Neural-network predictions for real and hypothetical materials (not first-principles results)

(SiO2)0.481(Al2O3)0.241(TiO2)0.253(In2O3)0.025 glass by ML-r2SCAN meta-GGA (remark: a learned potential made the glass) → dielectric constant κ (static) 7.9
K1 Na1 S1 (space group Pnma), vacancy on the sulfur sublattice (V_S) by ML-r2SCAN+rVV10 with HSE06 band edges (remark: further charges may be stable) → trap level E_t − E_v (0/+) 2.61 eV
CaSnF6(01-12)/ZnSe(110) by ML-r2SCAN+rVV10 with HSE06 band edges → VBO (CaSnF6 relative to ZnSe) -5.52 eV
BaO(100)/ZnTe(110) by ML-r2SCAN+rVV10 with HSE06 band edges → VBO (BaO relative to ZnTe) -0.48 eV
(HfO2)0.974(Lu2O3)0.026 glass by ML-r2SCAN+rVV10 (remark: a learned potential made the glass) → density 9.53 g cm⁻³
O12 Po2 Ru1 Sc3 (space group P4/mmm) by ML-r2SCAN meta-GGA (remark: without LO-TO splitting) → highest-frequency Γ mode without LO–TO splitting 719 cm^-1
amorphous Zr52Hf48 oxynitride with 20% N by ML-r2SCAN with HSE06's shift (remark: a learned potential made the glass; this method failed a lab check) → predicted optical band gap (Tauc) 3.72 eV
Cr2S3 (space group R-3m) by ML-r2SCANh → electronic contribution to the dielectric constant 9.1
hexagonal MoS2(0001) with a Ta2C(0001) overlayer by ML-r2SCAN+rVV10 with HSE06 band edges (remark: this method failed a lab check) → n-SBH 0.65 eV
Si2 Sn1 Zr6 (space group Pnma) by ML-r2SCAN meta-GGA → shear modulus of elasticity 66 GPa
MgSiAs2(101) with a LaMg2(100) overlayer by ML-r2SCAN+rVV10 with HSE06 band edges (remark: this method failed a lab check) → n-SBH 0.42 eV
1L GeSe/Pt(111) by ML-r2SCAN+rVV10 with HSE06 band edges (remark: this method failed a lab check) → n-SBH 1.04 eV